Machine-learning estimates for materials that may not exist:

GaTi2TaO8 (Pc)
functional: ML-GW (G₀W₀@HSE06)
estimated energy band gap: 4.91 eV

Hg2MgTe3 (No. 9), chromium dopant on a magnesium site (Cr_Mg)
functional: ML-HSE06
remark: further charges may be stable
(0/+1) defect level above the top of the valence band: 0.17 eV

Li3In2Si4Bi3S17 (No. 126)
functional: ML-r2SCAN
electronic contribution to the dielectric constant from r2SCAN: 5.99

Pb (111) in contact with Sr-terminated orthorhombic perovskite-structured SrHfO3 (010)
functional: ML-r²SCAN+rVV10 with HSE06 band edges
Schottky barrier height for electrons: 2.75 eV

Fe8Mn8B4Sb7As (No. 87)
functional: ML-r2SCAN
formation energy from the elements: -0.08 eV/atom

Ca8CdZnFe6Si16O48 (C2)
functional: ML-r²SCAN+U
remark: without LO-TO splitting
top zone-centre optical mode: 1097 1/cm

TiBN2 (No. 26), neutral nitrogen vacancy (V_N), N-rich
functional: ML-r2SCAN
formation enthalpy: 3.56 eV

As0.35Se0.65 glass
functional: ML-r²SCAN+D3
remark: a learned potential made the glass
formation energy per atom (ΔE_f): -0.01 eV/atom

Au alloyed with Tl (T = 600 K)
functional: ML-r2SCAN
intergranular segregation free energy: -0.38 eV

Fe3V6Mn5Hf6Ge7 (No. 47), one manganese and one germanium atom with their lattice sites swapped, charge: 0
functional: ML-r2SCAN
formation energy of a close antisite pair: 0.77 eV

ScCuSrSe3 (No. 11), magnesium dopant on a copper site (Mg_Cu)
functional: ML-HSE06
remark: further charges may be stable
(0/+1) defect level above the top of the valence band: 1.27 eV

Al2SiO5 (No. 62), osmium dopant on a silicon site (Os_Si)
functional: ML-HSE06
remark: further charges may be stable
(−1/0) defect level above the top of the valence band: 4.64 eV

Ta2TlS4 (No. 26)
functional: ML-PBEsol + spin-orbit coupling
resistivity ρ at 300 K: 114 uOhm cm

Nb6PdGe2 (P-62m), (11-21) surface
functional: ML-RPBE
DFT-RPBE adsorption energy E_ads of H: -1.04 eV

CrBe4H4 (I4/mmm)
functional: ML-r2SCAN
resistivity ρ at 300 K: 25.4 uOhm cm

sodium pentafluorotellurate(IV) (No. 62), sulfur dopant on a tellurium site (S_Te), in the growth that favours it most
functional: ML-r²SCAN with HSE06 band edges
remark: further charges may be stable
formation energy with the Fermi level at midgap: 0.54 eV